compound	space group	system	method	median MFP of heat-carrying phonons [nm]
CsPaOSe2	#11	at 300 K	ML-r2SCAN+rVV10	7.0